{"formula": "ScAlO3", "sg": "Pnma", "case": "interstitial Cl", "xc": "an ML model of the study of a defect (r²SCAN, against HSE06's band edges)", "remark": "further charges may be stable", "E_form (mid-gap Fermi level, growth conditions favoring the defect) [eV]": 8.67}
{"formula": "AgPtSbS3", "sg": "#19", "case": "F_S, optimal growth conditions for forming the defect", "xc": "ML-r²SCAN with HSE06 band edges", "remark": "further charges may be stable", "defect formation enthalpy with the Fermi energy at midgap [eV]": 1.26}
{"formula": "Ag2HgGeTeS3", "sg": "#1", "case": "C_Ge", "xc": "an ML model of the study of a defect (r²SCAN, against HSE06's band edges)", "remark": "further charges may be stable", "E_form (mid-gap Fermi level, growth conditions favoring the defect) [eV]": 2.22}
{"formula": "gamma-MnP4", "case": "As_P, optimal growth conditions for forming the defect", "xc": "ML-r²SCAN with HSE06 band edges", "remark": "further charges may be stable", "defect formation enthalpy with the Fermi energy at midgap [eV]": 0.23}
{"formula": "cubic perovskite SrSiO3", "case": "Al_Si, optimal growth conditions for forming the defect", "xc": "ML-r²SCAN with HSE06 band edges", "remark": "further charges may be stable", "defect formation enthalpy with the Fermi energy at midgap [eV]": -1.68}
{"formula": "LuVO4", "sg": "#88", "case": "N_O, optimal growth conditions for forming the defect", "xc": "ML-r²SCAN with HSE06 band edges", "remark": "further charges may be stable", "defect formation enthalpy with the Fermi energy at midgap [eV]": 2.93}
{"formula": "SrTe", "sg": "#63", "case": "Li_Sr", "xc": "an ML model of the study of a defect (r²SCAN, against HSE06's band edges, with one trapped carrier's self-interaction removed)", "remark": "further charges may be stable", "E_form (mid-gap Fermi level, growth conditions favoring the defect) [eV]": 0.28}
{"formula": "Mg3N2", "sg": "#160", "case": "N_i, optimal growth conditions for forming the defect", "xc": "ML-r²SCAN with HSE06 band edges", "remark": "further charges may be stable", "defect formation enthalpy with the Fermi energy at midgap [eV]": 2.76}
{"formula": "SiC", "sg": "P63mc", "case": "Mg on Si's site, in the growth that favours it most", "xc": "ML-r²SCAN with HSE06 band edges", "remark": "further charges may be stable", "defect formation enthalpy with the Fermi energy at midgap [eV]": 3.21}
{"formula": "Sr2B4S13", "sg": "#14", "case": "H_i, optimal growth conditions for forming the defect", "xc": "ML-r²SCAN with HSE06 band edges", "remark": "further charges may be stable", "defect formation enthalpy with the Fermi energy at midgap [eV]": 1.02}
{"formula": "TiSnO4", "sg": "#109", "case": "Cr_Sn, optimal growth conditions for forming the defect", "xc": "ML-r²SCAN with HSE06 band edges", "remark": "further charges may be stable", "defect formation enthalpy with the Fermi energy at midgap [eV]": 0.26}
{"formula": "Mg2Ge3O8", "sg": "#12", "case": "V_Ge, optimal growth conditions for forming the defect", "xc": "ML-r²SCAN with HSE06 band edges", "remark": "further charges may be stable", "defect formation enthalpy with the Fermi energy at midgap [eV]": 6.22}